{"formula": "SnSb", "sg": "#164", "xc": "ML-PBEsol", "electrical resistivity at 300 K [uOhm cm]": 41.1}
{"formula": "Y2Lu3Hf3N7", "sg": "#14", "xc": "ML-PBEsol", "electrical resistivity at 300 K [uOhm cm]": 25.7}